Rough figures, taken from calculations and perturbed at random.

Note on substitutional In on Si site 1 (1 Ge and 3 Si neighbors) in layer 2 of the a-Ti0.33(Si,Ge)0.67/Si0.5Ge0.5 interface (sample 4): ΔE_seg (bulk reference) with approximate r2SCAN (Ansatz, on VASP's structure, cells: 2, spin orbit: False) is about -1.0 eV.
This section concerns the sulfur–aluminum complex (SO–AlSi) in quartz (SiO2) (P3221), whose complex binding energy for Al_{Si} (q = +1) + S_{O} (q = +1) → (Al_{Si}–S_{O}) (q = +2) (positive if bound) in approximate DFT-r2SCAN is about 2.81 eV.
For reference, the approximate r2SCAN with HSE06 band edges Schottky barrier to the conduction band for a MoIr3/AlN(000-1) stack (remark: this method failed its lab check) is about 2.61 eV.
With the approximate HSE06+SOC functional, the band offset CBM(second layer) − CBM(first layer) for the ZnO–MgZnO (25% Mg) heterointerface, strained to GaN (10−10) works out to about 0.5 eV.
The table lists the approximate PBE0 trap level Et − Ev (3+/2+) for the vacancy–carbon complex (VN–CB) in BN (F-43m) (remark: C_B–v_N can rearrange into a lower defect; at or just beyond a band edge in HSE06) as 0.14 eV.
Entry for the B dopant occupying Si site 1 in plane 1 of an amorphous Ti0.50Si0.50 contact to Si (1 Ti and 4 Si nearest neighbors, sample 23): approximate r2SCAN (VASP, relaxed) ΔE_seg (bulk reference) = about -0.48 eV.
The approximate DFT-r2SCAN number for the relative energy of the most stable configuration found at 3.85 Å separation (q = +2, closest pair set to zero) of Al on Zn's site next to F on O's site in InGaZnO4 (P2/m, an ordered alloy) is about -0.4 eV.
Using approximate DFT-HSE06, we find that the metastable trap depth Ec − Et (0/-) for F on O's site next to Mg on Ti's site in tetragonal SrTiO3 (I4/mcm) (remark: sensitive to the host's soft mode; the perfect host can distort, which the reference lacks) is 3.01 eV.
According to approximate r2SCAN+rVV10, the work of separation (WoS) for Cd(0001)/GaPO4(01−12) (remark: this method failed a lab check: a work of adhesion's change between two substrates) equals about 1.2 J/m².
Density functional theory with approximate DFT-HSE06 puts the complex binding energy for Sc_{Ce} (q = -1) + V_{O} (q = +1) → (Sc_{Ce}–V_{O}) (q = 0) (positive if bound) for the vacancy–scandium complex (VO–ScCe) in ceria (CeO2) (Fm-3m) (remark: a lower state of Sc_Ce–v_O(0) may be missing; a lower state of v_O(+1) may be missing) at 0.4 eV.
The approximate DFT-HSE06 result for the energy barrier for migration within the (0 1 0) plane of vacancy-assisted diffusion of substitutional lanthanum on hafnium sites in HfO2 (Pca21, polar orthorhombic, -5 charge state) (remark: The r2SCAN search in 96 sites also met a path whose top is at only about 2.7 eV) is 3.2 eV.
This section concerns a solid solution of phosphorus in tungsten at a temperature of 900 K, whose free energy of grain boundary segregation in approximate DFT-r2SCAN is -2.54 eV.
Turning to La on Al's site next to a vacancy of Al in α-Al2O3 (R-3c) (remark: La_Al–v_Al(+2) can rearrange into a lower defect; the host may rearrange around La_Al–v_Al(+2); La_Al–v_Al can rearrange into a lower defect; the host may rearrange around v_Al(+1); v_Al can rearrange into a lower defect), the approximate PBE0 complex binding energy for La_{Al} (q = +1) + V_{Al} (q = +1) → (La_{Al}–V_{Al}) (q = +2) (positive if bound) amounts to about 1.6 eV.
Next is the zirconium–yttrium complex (ZrAl–YAl) in wurtzite AlN (P63mc), where approximate PBE0 puts the complex binding energy for Y_{Al} (q = 0) + Zr_{Al} (q = -1) → (Y_{Al}–Zr_{Al}) (q = -1) (positive if bound) at 0.86 eV.
For the Em along [1 -1 0] for migration of the fluorine interstitial in GeO2 (P42/mnm, rutile, +1 charge state), the approximate DFT-r2SCAN value is about 1.48 eV.
Turning to the oxygen–gallium complex (O_{i}–Ga_{Al}) in sapphire (Al2O3), the approximate DFT-HSE06 complex binding energy for EF = Ev + Eg/2 (positive if bound) amounts to about -0.38 eV.
The value we adopt for the approximate r2SCAN+rVV10 with HSE06 band edges Schottky barrier to the valence band of a Mo2C(101) contact on cubic ZrO2(111) (remark: this method failed a lab check: a barrier's change between two metals on one substrate) is 3.9 eV.
